Surrogate-model predictions

P6/mmm YGa2(0001) on Cmcm Y3Ge4(001) was studied in ML-predicted r2SCAN+rVV10, where its work of separation W<sub>sep</sub> equals 2.14 J m-2. Within ML-predicted r2SCAN+rVV10, W(110) on SrMoO4(001) (scheelite structure) (remark: this method failed a lab check: a work of adhesion's change between two substrates) is found to have a work of separation W<sub>sep</sub> of 1.63 J m-2. Within ML-predicted r2SCAN+rVV10, Pbcn Mo<sub>2</sub>C(010) deposited on Pm-3m VRh<sub>3</sub>(110) is found to have a work of separation W<sub>sep</sub> of 4.76 J m-2. P21/m NbSe3(10-1) on Pnma ZrGe(001) was studied in ML-predicted r2SCAN+rVV10, where its work of separation W<sub>sep</sub> equals 0.83 J m-2. Fm-3m Co(111) deposited on P3<sub>1</sub>21 AlPO<sub>4</sub>(0001) was studied in ML-predicted r2SCAN+rVV10 (remark: this method failed a lab check: work of separation), where its work of separation W<sub>sep</sub> equals 1.48 J m-2. Fm-3m Al(111) deposited on P-1 Ca<sub>2</sub>V<sub>2</sub>O<sub>7</sub>(101) was studied in ML-predicted r2SCAN+rVV10 (remark: this method failed a lab check: work of separation), where its work of separation W<sub>sep</sub> equals 0.64 J m-2. I4/mmm Y2BiO2(101) on P4/nmm HfSiS(001) was studied in ML-predicted r2SCAN+rVV10, where its work of separation W<sub>sep</sub> equals 0.73 J m-2. Within ML-predicted r2SCAN+rVV10, Pm-3m TbHg(110) on Fm-3m CaF2(110) (remark: this method failed a lab check: work of separation) is found to have a work of separation W<sub>sep</sub> of 1.07 J m-2. Fm-3m ScB<sub>12</sub>(110) deposited on Pnma GeSe(001) was studied in ML-predicted r2SCAN+rVV10 (remark: this method failed a lab check: work of separation), where its work of separation W<sub>sep</sub> equals 1.32 J m-2. Within ML-predicted r2SCAN+rVV10, P63/mmc Nb2GaC(0001) on R-3m MoB2(10-14) is found to have a work of separation W<sub>sep</sub> of 5.06 J m-2. Within ML-predicted r2SCAN+rVV10, Pm-3m BaMoO<sub>3</sub>(100) deposited on P4/mmm MnAl(001) is found to have a work of separation W<sub>sep</sub> of 3.68 J m-2. Cmcm Nb<sub>2</sub>B<sub>3</sub>(010) deposited on P6<sub>3</sub>mc ZnO(10-10) was studied in ML-predicted r2SCAN+rVV10 (remark: this method failed a lab check: work of separation), where its work of separation W<sub>sep</sub> equals 2.36 J m-2. Within ML-predicted r2SCAN+rVV10, Pm-3m ZrIr<sub>3</sub>(111) deposited on P4/mmm Ca<sub>3</sub>BN<sub>3</sub>(110) (remark: this method failed a lab check: work of separation) is found to have a work of separation W<sub>sep</sub> of 2.14 J m-2. Pnma PtSi(011) deposited on I4/mcm BaTe<sub>2</sub>(101) was studied in ML-predicted r2SCAN+rVV10 (remark: this method failed a lab check: work of separation), where its work of separation W<sub>sep</sub> equals 1.31 J m-2. Within ML-predicted r2SCAN+rVV10, Pm-3m CoAl(100) on I41md NbP(101) is found to have a work of separation W<sub>sep</sub> of 5.09 J m-2. I4/mmm TiAl<sub>3</sub>(001) deposited on R-3m RbPrSe<sub>2</sub>(10-14) was studied in ML-predicted r2SCAN+rVV10 (remark: this method failed a lab check: work of separation), where its work of separation W<sub>sep</sub> equals 0.97 J m-2. R-3c Ni<sub>3</sub>C(10-14) deposited on R-3m CuRhO<sub>2</sub>(10-14) was studied in ML-predicted r2SCAN+rVV10 (remark: this method failed a lab check: work of separation), where its work of separation W<sub>sep</sub> equals 3.01 J m-2. Within ML-predicted r2SCAN+rVV10, P63/mmc Hf2S(10-12) on Fm-3m Ag(100) is found to have a work of separation W<sub>sep</sub> of 2.52 J m-2. Fd-3m ZnGa2O4(100) on P21/c NdSe2(100) was studied in ML-predicted r2SCAN+rVV10, where its work of separation W<sub>sep</sub> equals 1.57 J m-2. Pm-3m SrTl(100) on P63/mmc Pt2Si3(0001) was studied in ML-predicted r2SCAN+rVV10, where its work of separation W<sub>sep</sub> equals 2.08 J m-2. P4/mmm BaNb<sub>7</sub>O<sub>9</sub>(001) deposited on Fdd2 Y<sub>3</sub>Ge<sub>5</sub>(001) was studied in ML-predicted r2SCAN+rVV10, where its work of separation W<sub>sep</sub> equals 0.98 J m-2. Fd-3m LuIr<sub>2</sub>(111) deposited on Pm-3m PrCd(100) was studied in ML-predicted r2SCAN+rVV10, where its work of separation W<sub>sep</sub> equals 3.8 J m-2. Fdd2 Au<sub>2</sub>O<sub>3</sub>(110) deposited on R-3m NaYS<sub>2</sub>(10-14) was studied in ML-predicted r2SCAN+rVV10, where its work of separation W<sub>sep</sub> equals 2.54 J m-2. C2/c PrNbO<sub>4</sub>(22-1) deposited on P4/mmm K<sub>2</sub>PdCl<sub>4</sub>(100) was studied in ML-predicted r2SCAN+rVV10, where its work of separation W<sub>sep</sub> equals 0.48 J m-2.